Surrogate-model predictions

a TiAl(110) [P4/mmm]/YPd3(100) [Pm-3m] stack was studied in ML-r2SCAN+rVV10, where its work per unit area to separate the interface into two free surfaces equals 4.9 J/m^2.
a NbN(10-11) [P-6m2]/MoP(0001) [P-6m2] stack was studied in ML-r2SCAN+rVV10, where its work per unit area to separate the interface into two free surfaces equals 4.9 J/m^2.
the La(001)/C54-type TiSi2(001) interface was studied in ML-r2SCAN+rVV10 (remark: this method has passed no lab check, and failed one on pairs that react), where its reversible work per unit area to separate the interface into two free surfaces equals 2.3 J/m^2.
a Ni(100) [Fm-3m]/CaB2O4(001) [Pbcn] stack was studied in ML-r2SCAN+rVV10 (remark: this method failed a lab check: work of separation), where its work per unit area to separate the interface into two free surfaces equals 0.9 J/m^2.
Within ML-r2SCAN+rVV10, the Nb(110)/MoSi2(101) interface (remark: this method has passed no lab check, and failed one on pairs that react) is found to have a reversible work per unit area to separate the interface into two free surfaces of 4.2 J/m^2.
Within ML-r2SCAN+rVV10, a Ti2O(0001) [P-3m1]/MnPS3(001) [C2/m] stack (remark: this method failed a lab check: work of separation) is found to have a work per unit area to separate the interface into two free surfaces of 3.4 J/m^2.
Within ML-r2SCAN+rVV10, the Li(110)/MoN(10−11) interface (remark: this method has passed no lab check, and failed one on pairs that react) is found to have a reversible work per unit area to separate the interface into two free surfaces of 2.6 J/m^2.
Within ML-r2SCAN+rVV10, a Cs2PtCl6(110) [Fm-3m]/Sc2Te3(001) [Fddd] stack is found to have a work per unit area to separate the interface into two free surfaces of 0.3 J/m^2.